# Learned estimates of DFT results for materials that may not exist (not simulated directly)

We ran ML-DFT-r2SCAN on amorphous Ge24Se52Te24 (remark: a learned potential made the glass) and found that its dielectric constant κ (static) is 11.4.

We ran ML-DFT-r2SCAN on amorphous MgSbTeSe (atomic ratio Mg:Sb:Te:Se = 25:24:18:33) (remark: a learned potential made the glass) and found that its dielectric constant κ (static) is 22.2.

We ran ML-DFT-r2SCAN on amorphous Al31La4.7Si3.5O60.7 (remark: a learned potential made the glass) and found that its dielectric constant κ (static) is 10.1.

When amorphous Ba25.6Si12.4Li7.8O54.2 is calculated with ML-DFT-r2SCAN (remark: a learned potential made the glass), the dielectric constant κ (static) is 13.4.

We ran ML-DFT-r2SCAN on amorphous Si48Te46Hf6 oxynitride with 34% N (remark: a learned potential made the glass) and found that its dielectric constant κ (static) is 12.2.

When amorphous Sn17.5Zn7.2Ga6.8In6.5O62 is calculated with ML-DFT-r2SCAN (remark: a learned potential made the glass), the dielectric constant κ (static) is 14.5.

When amorphous Cu61Si26P13 oxide is calculated with ML-DFT-r2SCAN (remark: a learned potential made the glass), the dielectric constant κ (static) is 8.1.

We ran ML-DFT-r2SCAN on amorphous Te57Se43 (remark: a learned potential made the glass) and found that its dielectric constant κ (static) is 27.1.